Crystal, Functional, Interfacial energy [J/m²]
LaSe/SiGe(110) contact, ML-r²SCAN, 0.79
TiAl/SiGe(110) contact, ML-r²SCAN, 0.36
Y3Ge5/GaN(0001) contact, ML-r²SCAN, 0.81
ErBi/Si(001) contact, ML-r²SCAN, 0.85
ErH2/Ga2AsP(001) contact, ML-r²SCAN, -0.20
Ti2AlC on AlGaAs2(110), ML-r²SCAN, 0.25
Ni3B/O-terminated diamond(110) contact, ML-r²SCAN, 0.45
Ca5Au2/InAlP2(001) contact, ML-r²SCAN, -1.25